Surrogate-model predictions

With surrogate r2SCAN, we obtain for the +2 state of the Cu interstitial in SiC (4H) a migration enthalpy of 1.7 eV.

With surrogate HSE06, we obtain for substitutional In on the Hf site and S at a site normally held by O side by side in HfO2 (space group Pca21) (remark: shallow levels aren't counted) a +1/-1 level relative to the VBM of 2.17 eV.

With surrogate DFT-HSE06, we obtain for a defect pair of a substitutional aluminum dopant and vanadium at an interstitial site in Si-I a binding energy (positive if they attract) (Fermi level at mid-gap) of 1.03 eV.

With ML-estimated HSE06, we obtain for the nearest-neighbour configuration of an extra O atom between lattice sites and Y occupying one Si site in α-quartz SiO2 (space group P3221) a binding energy (positive if they attract) (Y_Si(+1) + O_i(+1) → Y_Si–O_i(+2)) of 2 eV.

With ML-predicted HSE06, we obtain for Zr occupying one O site adjacent to the Sn-on-Zr substitution in monoclinic ZrO2 (space group P21/c) (remark: shallow levels aren't counted) a transition level above valence band (-1/-2) of 4.31 eV.